{"compound": "amorphous silicon lanthanum aluminum oxynitride (La/(Si+La+Al) = 0.32, Al/(Si+La+Al) = 0.25, N/(N+O) = 0.22)", "method": "an ML model of a learned potential", "density [g/cm³]": 4.14}
{"compound": "a-Se₀.₅As₀.₂₁Te₀.₁₅Ge₀.₁₄", "method": "an ML model of a learned potential", "density [g/cm³]": 4.37}
{"compound": "a-Sr₀.₅₉Si₀.₃₈Al₀.₀₃O₁.₄", "method": "an ML model of a learned potential", "density [g/cm³]": 3.80}
{"compound": "a-Se₀.₆₃Te₀.₁₅As₀.₁₄Sb₀.₀₈", "method": "an ML model of a learned potential", "density [g/cm³]": 4.71}